Machine-learning estimates, not calculations

Compound  Theory  Remark  Work of separation [J/m²]
Al(111) on YAlO3(100) (orthorhombic perovskite structure)  ML-predicted r²SCAN+rVV10  this method failed a lab check: a work of adhesion's change between two substrates  1.15
Co(111) (Fm-3m)/ZnTe(110) (F-43m)  ML-predicted r²SCAN+rVV10  this method failed a lab check: work of separation  1.47
HfRu(110) (Pm-3m)/PtO2(100) (Pnnm)  ML-predicted r²SCAN+rVV10  this method failed a lab check: work of separation  5.23
YPt3(100) (Pm-3m)/BaTe3(001) (P-421m)  ML-predicted r²SCAN+rVV10  this method failed a lab check: work of separation  2.27
RbSmSe2(10-14) (R-3m)/RbSmO2(10-14) (R-3m)  ML-predicted r²SCAN+rVV10  -  0.62
CsICl2(01-12) (R-3m)/ZnSe(110) (F-43m)  ML-predicted r²SCAN+rVV10  -  0.33
TaN(11-20) (P-62m)/LiRhO2(10-14) (R-3m)  ML-predicted r²SCAN+rVV10  this method failed a lab check: work of separation  2.33
TaSb2(20-1) (C2/m)/MoP(0001) (P-6m2)  ML-predicted r²SCAN+rVV10  -  3.36